Task: estimate the ML-r2SCAN meta-GGA result for a neutral missing titanium atom in hexagonal PdTiGe (space group P-6m2, No. 187) (Ti-rich).
Answer: formation energy 2.1 eV

Task: estimate the ML-r2SCAN+rVV10 result for GeOxNy glass (N/(N+O) = 0.81) (remark: a learned potential made the glass).
Answer: density 4.7 g/cm³

Q: What does ML-r2SCAN with hybrid band edges give for amorphous Y0.7Hf0.3O1.65 on monolayer MoTe2 (remark: a learned potential made the glass; this method failed a lab check)?
A: The electron barrier is 2.7 eV.

Task: estimate the ML-r2SCAN meta-GGA result for the TaPd3/α-Ga2O3 (0001) interface.
Answer: interface energy 0.8 J/m²

Q: What does ML-r2SCAN+rVV10 give for amorphous P50Zr37Si13 oxide (remark: a learned potential made the glass)?
A: The formation energy is -2.9 eV/atom.

Task: estimate the ML-r2SCAN+rVV10 result for orthorhombic CdLi2GeSe4 (space group Pmn2_1, No. 31).
Answer: formation energy -0.9 eV/atom

Task: estimate the ML-r2SCAN meta-GGA result for a crystalline Cr3AlN4 gate on ZrO2 (remark: a learned potential made the glass).
Answer: unrelaxed work of separation 2.3 J/m²

Task: estimate the ML-r2SCAN meta-GGA result for orthorhombic InY2N (space group Cmcm, No. 63).
Answer: plasma frequency 3.1 eV

Task: estimate the ML-r2SCAN+rVV10 result for the (11-1) surface of monoclinic InZn3LiS5 (space group C2, No. 5) (from the bulk band edges).
Answer: ionization energy 6.4 eV

Task: estimate the ML-r2SCAN+rVV10 result for the (001) surface of Ba2Pt5Sn3 (space group P-4m2).
Answer: work function 2.1 eV

Q: What does ML-r2SCAN with HSE06 band edges give for the Pt3Sn/InAs (100) interface (remark: this method failed a lab check)?
A: The electron barrier is -0.3 eV.

Task: estimate the ML-r2SCAN and HSE06 result for trigonal Ag14Ga7GeB7O30 (space group P3m1, No. 156).
Answer: electronic permittivity 4.2